Surrogate-model predictions

Within ML-predicted HSE, a defect pair of Si-site W and Si-site Zn in zircon-type ZrSiO₄ is found to have a binding energy for EF at midgap (> 0 is attractive) of 1.46 eV.
Within ML-estimated HSE, a defect pair of B-site Zn and a N vacancy in h-boron nitride is found to have a binding energy for EF at the VBM (> 0 is attractive) of 3 eV.
A defect pair of O-site Cl and Y-site Ge in C-type yttrium sesquioxide was studied in ML-HSE, where its binding energy for Cl_O (q = +1) + Ge_Y (q = +1) -> (Cl_O-Ge_Y) (q = +2) (> 0 is attractive) equals 0.83 eV.
C on Si's site next to interstitial vanadium (V, which isn't a vacancy) in diamond cubic Si in Fd-3m was studied in ML-HSE, where its binding energy for C_Si (q = 0) + vanadiumᵢ (q = +2) -> (C_Si-vanadiumᵢ) (q = +2) (> 0 is attractive) equals -0.03 eV.
Within estimated HSE, B on Si's site next to Be on Si's site in alpha-quartz SiO2 in P3221 is found to have a binding energy for EF at the CBM (> 0 is attractive) of -2.03 eV.
A defect pair of Ga-site Cu and Ga-site Zr in beta-gallium sesquioxide was studied in estimated HSE, where its binding energy for neutral defects (> 0 is attractive) equals 3.04 eV.
A defect pair of O-site P and interstitial Co in monoclinic hafnium(IV) oxide was studied in surrogate HSE, where its binding energy for P_O (q = +5) + Coᵢ (q = +3) -> (P_O-Coᵢ) (q = +8) (> 0 is attractive) equals -2.06 eV.
A defect pair of Al-site C and O-site S in α-aluminum(III) oxide was studied in surrogate HSE, where its binding energy for C_Al (q = -1) + S_O (q = 0) -> (C_Al-S_O) (q = -1) (> 0 is attractive) equals 1.95 eV.
Within surrogate HSE, a defect pair of La-site Zr and interstitial Co in rhombohedral lanthanum aluminium oxide is found to have a binding energy for Zr_La (q = +1) + Coᵢ (q = +1) -> (Zr_La-Coᵢ) (q = +2) (> 0 is attractive) of 0.37 eV.
Within ML-estimated HSE, a defect pair of Ge-site Al and interstitial Mn in alpha-quartz germanium(IV) oxide in P3₁21 is found to have a binding energy for neutral defects (> 0 is attractive) of 4.19 eV.
A defect pair of C-site Cu and C-site S in 4H-carborundum was studied in estimated HSE, where its binding energy for Cu_C (q = -2) + S_C (q = +1) -> (Cu_C-S_C) (q = -1) (> 0 is attractive) equals 2.41 eV.
Within ML-estimated HSE, Ga on Hf's site next to Zn on Hf's site in HfZrO4 in Pc (an ordered alloy) is found to have a binding energy for Ga_Hf (q = -1) + Zn_Hf (q = -2) -> (Ga_Hf-Zn_Hf) (q = -3) (> 0 is attractive) of -0.05 eV.
Within surrogate HSE, a defect pair of interstitial C and interstitial Cr in cubic boron monoarsenide in F4̄3m is found to have a binding energy for EF at midgap (> 0 is attractive) of 1.03 eV.
Within ML-predicted HSE, a defect pair of O-site F and Ti-site Mo in anatase titanium(IV) oxide in I4₁/amd is found to have a binding energy for neutral defects (> 0 is attractive) of -0.05 eV.
Within ML-predicted HSE, a defect pair of O-site Br and In-site Zr in c-diindium trioxide is found to have a binding energy for Br_O (q = +3) + Zr_In (q = +1) -> (Br_O-Zr_In) (q = +4) (> 0 is attractive) of -1.04 eV.
A defect pair of N-site F and a Ga interstitial in wurtzite gallium mononitride in P6₃mc was studied in ML-predicted HSE, where its binding energy for EF at the CBM (> 0 is attractive) equals 2.03 eV.
Within ML-HSE, a defect pair of W-site Mg and Se-site O in 2H-tungsten(IV) selenide is found to have a binding energy for Mg_W (q = -3) + O_Se (q = 0) -> (Mg_W-O_Se) (q = -3) (> 0 is attractive) of 0.59 eV.
Within ML-HSE, a defect pair of Cu-site Ge and Cu-site Sc in cuprite (red copper oxide) is found to have a binding energy for Ge_Cu (q = +1) + Sc_Cu (q = +2) -> (Ge_Cu-Sc_Cu) (q = +3) (> 0 is attractive) of -0.87 eV.
Interstitial N next to interstitial Na in monoclinic ZrO2 in P21/c was studied in surrogate HSE, where its binding energy for Nᵢ (q = +1) + Naᵢ (q = +1) -> (Nᵢ-Naᵢ) (q = +2) (> 0 is attractive) equals 0.08 eV.
A defect pair of Si-site Re and Si-site Sc in tetragonal hafnium(IV) silicate in I4₁/amd was studied in surrogate HSE, where its binding energy for Re_Si (q = -1) + Sc_Si (q = -1) -> (Re_Si-Sc_Si) (q = -2) (> 0 is attractive) equals -0.09 eV.
Within ML-HSE, B on C's site next to Si on C's site in C in Fd-3m is found to have a binding energy for neutral defects (> 0 is attractive) of 0.29 eV.
A defect pair of W-site Li and interstitial Na in tungstenite (tungsten(IV) sulfide) in P6₃/mmc was studied in ML-estimated HSE, where its binding energy for Li_W (q = -3) + Naᵢ (q = +1) -> (Li_W-Naᵢ) (q = -2) (> 0 is attractive) equals 1.75 eV.
A defect pair of N-site O and interstitial Fe in β-trisilicon tetranitride was studied in estimated HSE, where its binding energy for O_N (q = -3) + Feᵢ (q = 0) -> (O_N-Feᵢ) (q = -3) (> 0 is attractive) equals 1.57 eV.
Within ML-HSE, a defect pair of In-site Be and In-site Fe in zinc blende indium monophosphide is found to have a binding energy for EF at the VBM (> 0 is attractive) of 0.28 eV.
A defect pair of In-site Ge and Ga-site Na in CuAu-I ordered In₀.₅Ga₀.₅As (ordered alloy phase) was studied in estimated HSE, where its binding energy for EF at the VBM (> 0 is attractive) equals 0.49 eV.
A defect pair of Ga-site Be and antisite Zn on the Ga sublattice in monoclinic indium gallium zinc oxide in P2/m (ordered alloy phase) was studied in ML-predicted HSE, where its binding energy for neutral defects (> 0 is attractive) equals 0.47 eV.
Within estimated HSE, a defect pair of Zn-site Cu and O-site Ga in wurtzite zinc monoxide is found to have a binding energy for neutral defects (> 0 is attractive) of 1.46 eV.
A defect pair of Sc-site Be and interstitial Li in cubic scandium sesquioxide in Ia3̄ was studied in ML-estimated HSE, where its binding energy for Be_Sc (q = 0) + Liᵢ (q = +1) -> (Be_Sc-Liᵢ) (q = +1) (> 0 is attractive) equals 0.85 eV.
Within surrogate HSE, a defect pair of Zn-site Ge and Zn-site Hf in zinc blende ZnS is found to have a binding energy for Ge_Zn (q = 0) + Hf_Zn (q = 0) -> (Ge_Zn-Hf_Zn) (q = 0) (> 0 is attractive) of 0.47 eV.
Within ML-HSE, a defect pair of O-site C and interstitial Be in B1 magnesium monoxide is found to have a binding energy for C_O (q = -2) + Beᵢ (q = +2) -> (C_O-Beᵢ) (q = 0) (> 0 is attractive) of 3.91 eV.
A defect pair of interstitial Mn and interstitial Ni in zinc blende gallium(III) antimonide was studied in estimated HSE, where its binding energy for Mnᵢ (q = +1) + Niᵢ (q = 0) -> (Mnᵢ-Niᵢ) (q = +1) (> 0 is attractive) equals 0.22 eV.
A defect pair of S-site C and S-site I in 2H-moly disulfide was studied in estimated HSE, where its binding energy for C_S (q = 0) + I_S (q = +1) -> (C_S-I_S) (q = +1) (> 0 is attractive) equals 0.19 eV.